YCuSe2 (C2/m) | ML-r2SCAN | isotropic average of the lattice thermal conductivity tensor at 300 K without isotopic disorder (phonon Boltzmann equation, r2SCAN meta-GGA): 2.45 W m⁻¹ K⁻¹
Hf₂N₂S(0001) with an IrO₂(110) overlayer, fit 2 | ML-r2SCAN+rVV10 with HSE06 band edges (remark: this method failed a lab check) | barrier height Φ_Bn: 1.06 eV
ThNBr (P4/nmm), Nb on Th's site | ML-r2SCAN+rVV10 with HSE06 band edges (remark: further charges may be stable) | donor level (0/1+) above E_v: 1.80 eV
Ga₉Si₁₁Te₁₇Se₆₃ glass | ML-HSE06 (remark: a learned potential made the glass) | estimated E_g (without band tails): 1.82 eV